Ag₂MgSiTe₄ [I-42m], neutral Te vacancy defect (Vac_Te), Te-rich conditions / ML-r2SCAN+rVV10 / ΔEf: 2.12 eV